Output of a DFT surrogate for materials that may not exist (not calculations)

Calculations on MnSbSe2Cl [C2/m] with ML-r2SCAN+rVV10 yield a predicted E_g of 1.3 eV.
Calculations on interstitial As (As_i) in AlNa3As2 [#2] with ML-HSE06 (remark: further charges may be stable) yield an acceptor ionization energy (0/-1) of 0.6 eV.
With ML-r2SCAN, we obtain for a (11-20)-oriented surface of Ga3CaN3 [#160] an ionization energy of 4.0 eV.
With ML-r2SCAN, we obtain for a neutral W vacancy in V5WCr6 [Cmmm] (W-rich) a defect formation energy of 3.0 eV.
Calculations on crystalline TcTiC2 in contact with HfO2 with ML-r2SCAN (remark: a learned potential made the glass) yield an unrelaxed work of separation of 1.4 J/m2.
With ML-r2SCAN+rVV10 with HSE06 band edges, we obtain for Re(0001) on CaF2(110) (fluorite structure) a Schottky barrier height for electrons of 4.1 eV.
Calculations on LaSrSbN3 [#2] with ML-r2SCAN+rVV10 yield a modulus of rigidity (G) of 34 GPa.
With ML-r2SCAN, we obtain for Hf6RuZn [I4/mmm] a predicted E_g of 0.0 eV.
Calculations on the (001) surface of SrAl2O4 [Pbcn] (from the bulk band edges) with ML-r2SCAN yield an ionization energy of 6.5 eV.
With ML-r2SCAN, we obtain for SrLa2NbB3O11 [P-3] (remark: without LO-TO splitting) a maximum zone-center phonon frequency (no LO-TO splitting) of 1235 1/cm.
With ML-r2SCAN, we obtain for a (100)-oriented surface of GaScZnS4 [#82] an ionization energy of 6.7 eV.
Calculations on amorphous Zr78Co22 oxide with ML-r2SCAN+rVV10 (remark: a learned potential made the glass) yield a density ρ of 5.5 g/cm^3.